Ho$_5$Ag$_2$Bi (space group I4/mcm); ML-r²SCAN; G: 23.9 GPa
Tl3Zr on amorphous ZrO2 with 7 O/nm² between them; ML-r²SCAN (remark: a learned potential made the glass; this method failed a lab check); effective work function (EWF): 4.28 eV
BaCu$_{14}$O$_8$ (space group F222); ML-r2SCAN+U; m$_h$: 3.16 m_e
Re (0001)/β-silicon nitride-structured Si$_3$N$_4$ (0001) interface; ML-r2SCAN+rVV10 with HSE06 band edges; φ$_{Bn}$: 3.82 eV